Rough figures, taken from calculations and perturbed at random

monoclinic HfO2 [P21/c], Ti_Hf substitution beside Si replacing a Hf atom by approximate HSE06 (remark: some electrons of Si_Hf–Ti_Hf(-3) may be the host's own) => transition level above valence band (-2/-3) 5.43 eV
4H-SiC, C_Si-V_Si pair by approximate HSE06 (remark: C_Si–v_Si(+1) can rearrange into a lower defect; C_Si–v_Si can rearrange into a lower defect) => thermodynamic +1/0 level above the valence band 0.67 eV
α-Al2O3, Ca occupying one Al site adjacent to the H_i defect by approximate HSE06 => thermodynamic charge transition level (0/-2) from the valence band 5.9 eV
monoclinic ZrO2, O atom at an interstitial site by approximate HSE06 => position of the +2/0 level above the VBM 0.53 eV